Output of a DFT surrogate (not simulated directly):

With ML-DFT (r2SCAN), we obtain for amorphous SiO2/HfO2 with a mixed-oxide dipole layer (75% Pr, 25% Ta) (remark: a learned potential made the glass; this method failed a lab check; the HfO2 is largely crystalline) a threshold-voltage change (ΔV_TH) of -0.45 V.

With ML-DFT (r2SCAN), we obtain for amorphous SiO2/HfO2 with an oxide layer of 50% Y and 50% Pm (remark: a learned potential made the glass; this method failed a lab check; the HfO2 is largely crystalline) a threshold-voltage change (ΔV_TH) of -0.48 V.